* interface of GaP0.75As0.25 with Al0.9375In0.0625P, coherently strained to (001)-oriented Al0.5625Ga0.4375P: ML-HSE06 with spin–orbit coupling (remark: this method failed a lab check) hole barrier from the first layer into the second 0.7 eV
* K2Ba3Ta2W2O15 (P-3m1): ML-r2SCAN mean electron effective mass 1.4 electron masses
* CoSi2 (Fm-3m), Co and Si on each other's sites, charge: 0: ML-r2SCAN energy to exchange two nearby atoms 2.6 eV
* Mo3W4C7 (R-3m), (10-14) facet: ML-r2SCAN work function 4.6 eV
* ZrCu5 on CdS(10-10): ML-r2SCAN with HSE06 band edges (remark: this method failed a lab check) electron barrier 0.1 eV
* tricarbon tetranitride (P2/m), C hopping between interstitial positions, ion charge: 2, path: the easiest: ML-r2SCAN on a learned potential's paths migration barrier 0.8 eV
* BeVO2(AsO4) (P2_1/c), (010) facet, from the bulk band edges: ML-HSE06 ionization potential 9.4 eV
* LiSnBr3Cl2 (Ima2): ML-HSEsol (remark: without LO-TO splitting) highest zone-center phonon frequency 376 cm⁻¹
* bilayer of GeSb2: ML-r2SCAN+rVV10 (remark: this method failed a lab check) work of separation 0.35 J/m²
* TlNpCl6 (C2/c): ML-r2SCAN+rVV10 formation energy -1.7 eV per atom
* Zr2SiSePo2 (P-4m2), (110) surface: ML-RPBE adsorption energy of N by RPBE -0.2 eV
* PdGa(100) (P2_13) on Li3As(0001) (P6_3/mmc): ML-r2SCAN+rVV10 with HSE06 band edges (remark: this method failed a lab check) electron barrier 0.4 eV
* Sr2C (Pnma), (101) facet, from the bulk band edges: ML-HSE06 ionization potential 2.8 eV
* amorphous silicon calcium aluminum oxynitride (Si0.53Ca0.31Al0.16O1.252N0.239): ML-r2SCAN+rVV10 (remark: a learned potential made the glass) formation energy -2.8 eV/atom
* P63/m Si3N4(10-10) on P-421m BaTe3(001): ML-r2SCAN+rVV10 (remark: this method failed a lab check) work of separation 1.1 J/m²
* a-Ta0.68Zr0.28Si0.04Ox: ML-r2SCAN+rVV10 (remark: a learned potential made the glass) formation energy -3.2 eV/atom